# Estimates from a network trained on simulations for real and hypothetical materials (not simulated directly)

Formula; Symmetry; Case; Method; Remark; Result
c-BN(110) covered by LaRh₂; -; -; ML-r²SCAN with HSE06 band edges; this method failed a lab check; n-type barrier height 2.21 eV
Cr(110)/ML InSe; -; -; ML-r²SCAN+rVV10; -; unrelaxed work of adhesion 4.02 J m-2
PbSnO3/La0.5Bi0.5ScO3 on LaScO3(001); -; -; an ML model of a dielectric-dependent hybrid with spin–orbit coupling; this method failed a lab check; conduction band offset Ec(La₀.₅Bi₀.₅ScO₃) − Ec(PbSnO₃) 0.92 eV
rhombohedral TaKTeO₆; R3; -; ML-DFT-PBEsol; -; shear modulus G 45.3 GPa
Sb(011̄2)/ML h-BN; -; -; ML-r²SCAN+rVV10; -; unrelaxed work of adhesion 0.29 J m-2
rhombohedral Ba₃As₂O₈(011̄2) grown on cubic TiPtGe(100); -; -; ML-r²SCAN+rVV10 with HSE06 band edges; -; valence band offset Ev(Ba₃As₂O₈) − Ev(TiPtGe) -3.99 eV
hexagonal ZnPtCa; P6̄2m; (101̄0)-oriented surface; ML-DFT-PBEsol; -; E_vac − EF 2.98 eV
amorphous Si–Al–Y–O–N (27.6 at.% Si, 6.2 at.% Al, 5.1 at.% Y, 39.1 at.% O and 22 at.% N); -; -; ML-DFT-r2SCAN; a learned potential made the glass; per-atom formation energy -2.31 eV/atom
orthorhombic Nb₃La₂Si₅; Ibam; -; ML-DFT-r2SCAN; -; estimated E_gap 0.00 eV
amorphous Si45Sr43Sc12 oxynitride with 7% N; -; -; ML-DFT-HSE06; a learned potential made the glass; estimated Eg (with band tails) 4.72 eV
Na2Sc4O7; C2/m; -; ML-DFT-r2SCAN; -; r2SCAN electronic dielectric constant 3.70
P63mc MgTe(10-10) on I-42m Ag2ZnSnS4(001); -; -; ML-r²SCAN+rVV10; this method failed a lab check; separation work 0.62 J m-2
Al0.4375Ga0.5625As/In0.5Al0.375Ga0.125P on GaAs(001); -; -; ML-HSE06 with spin–orbit coupling; this method failed a lab check; valence band offset Ev(Al₀.₄₃₇₅Ga₀.₅₆₂₅As) − Ev(In₀.₅Al₀.₃₇₅Ga₀.₁₂₅P) 0.45 eV
tetragonal AlAg₅Mg₄; P4/mmm; neutral Mg monovacancy (VMg), magnesium-rich environment; ML-DFT-r2SCAN; -; formation enthalpy 1.02 eV
Ir3Ta on amorphous ZrO2; -; -; ML-DFT-r2SCAN; "a learned potential made the glass; this method failed a lab check"; EWF 4.51 eV
hexagonal Ga₄Pt₂Sr₃; P6̄2m; -; ML-DFT-r2SCAN; -; estimated E_gap 0.00 eV